Mg0.02Cr0.98CuO2 has an ML-estimated refraction index of 2.5 at room temperature.

K0.5Cs0.5I has an ML-estimated refraction index of 1.7 at room temperature.

Ca2CsTa3Se10 has an ML-estimated refraction index of 2.9 at room temperature.